ML-HSE06 with spin–orbit coupling predicts that the InGaAs (In fraction 0.6875)/Al0.5625Ga0.4375As0.375Sb0.625 heterojunction, coherently strained to (001)-oriented InP (remark: this method failed a lab check) has a valence band offset ΔEv (positive if lower in Al0.5625Ga0.4375As0.375Sb0.625) of -0.2 eV.

ML-HSE06 predicts that FeCuHf [#69] has an estimated band gap of 0.0 eV.

ML-r²SCAN gives Mg3Rh2O6 [#1] a formation energy of -2.0 eV per atom.

ML-evGW0 predicts that V8Pt2O11 [C2] has an estimated band gap of 0.4 eV.

ML-r²SCAN predicts that melt-quenched amorphous Si0.93Ge0.07O2 (remark: a learned potential made the glass) has a low-frequency dielectric constant of 3.9.

ML-r2SCAN+rVV10 predicts that RbSc3Te5 [C2/m] has an estimated band gap of 0.6 eV.

ML-r2SCAN with HSE06 band edges predicts that Sr on Ba's site in BaLa2In2O7 [P42/mnm] (remark: further charges may be stable) has an acceptor ionization energy (0/−1) of 4.1 eV.

ML-r²SCAN predicts that the (10-10) face of LaTaSe3 [#194] has an E_vac − EF of 3.7 eV.

ML-HSE06 predicts that Hf3IrN [Cmcm] has an estimated band gap of 0.0 eV.

an ML model of a learned potential predicts that melt-quenched amorphous Si0.5Al0.37Y0.13OxNy (N/(N+O) = 0.23) has a mass density of 3.1 g cm⁻³.

an ML model of a dielectric-dependent hybrid with spin–orbit coupling predicts that the BaTiO3/NaSbO3 heterojunction, coherently strained to (001)-oriented KTaO3 (remark: this method failed a lab check) has a conduction band offset ΔEc (positive if lower in BaTiO3) of -1.2 eV.

ML-r2SCAN+rVV10 gives a dilute Ru solute in P [Cmce] a dissolution energy from the elemental solute of 0.6 eV.

ML-r2SCAN+rVV10 with HSE06 band edges predicts that a vacant indium site in BaIn2Te4 [#70] (in the growth that favours it most) (remark: further charges may be stable) has an energy of defect formation with the Fermi level at the gap centre of 1.7 eV.

an ML model of a dielectric-dependent hybrid with spin–orbit coupling predicts that the YScO3/Ba0.5Pb0.5HfO3 heterojunction, coherently strained to (001)-oriented LaInO3 (remark: this method failed a lab check) has a conduction band offset ΔEc (positive if lower in YScO3) of -1.6 eV.

ML-r2SCAN+rVV10 with HSE06 band edges gives a Sc(0001)/LaAlO3(10−14) stack a ΦBn of 0.8 eV.

ML-r2SCAN+rVV10 gives a Nb2CS2 contact to ZrS3 monolayer a work of adhesion W_adh for rigid separation of 0.3 J/m².

ML-r²SCAN predicts that Cu7Ni2S12 [P-31m] has an intrinsic resistivity at 300 K of 81 μΩ cm.

ML-r²SCAN predicts that a film of Pt3Si on Ge(100) has an interfacial energy γ of 0.1 J/m².

ML-r2SCAN+rVV10 with HSE06 band edges predicts that R-3m PdCoO2(01-12) on F-43m ZnTe(100) (remark: this method failed a lab check) has a ΦBn of 1.7 eV.

ML-r2SCAN+rVV10 gives a bilayer of Hf2PSe2 (remark: this method failed a lab check) a reversible work of separation per unit interface area of 0.34 J/m².

ML-r2SCAN+rVV10 gives C19H14N4OS [#2] a CBM effective mass of 7 mₑ.

ML-r2SCAN+rVV10 with HSE06 band edges predicts that Fm-3m LiI(100) on P63/mmc BN(0001) has a valence band offset ΔEv (positive if lower in BN) of 0.7 eV.

ML-r²SCAN gives a solid solution of tellurium in iridium at a temperature of 650 K a ΔG_seg (bulk → GB) of -1.3 eV.

ML-r2SCAN+rVV10 predicts that hexagonal CdS(0001)A with an α-Li3N(10-10) overlayer (remark: this method failed a lab check) has a work of separation (WoS) of 1.2 J/m².

ML-HSE06 gives LiAc2HO3 [#71] an ε∞ of 4.4.

ML-HSE06 predicts that the (0001) face of Ba2Pt3O8 [#166] (from the bulk band edges) has an ionisation energy of 2.6 eV.

ML-r2SCAN+rVV10 gives Ba2LaPaP4 [#10] a mh of 0.5 mₑ.

ML-r²SCAN gives HgP8 [#2] a bulk modulus K of 36 GPa.

ML-r²SCAN predicts that Ge in dilute solid solution in In [#225] has a dissolution energy from the elemental solute of 0.7 eV.

ML-r²SCAN predicts that LaNb3S6 [P6322] has an electronic dielectric permittivity εel (r2SCAN meta-GGA) of 12.

ML-r²SCAN predicts that melt-quenched amorphous Si0.52Sn0.48O2 (remark: a learned potential made the glass) has a low-frequency dielectric constant of 8.

ML-r2SCAN+rVV10 predicts that amorphous Ti58Hf29Si13 oxynitride with 30% N (remark: a learned potential made the glass) has a mass density of 5.7 g cm⁻³.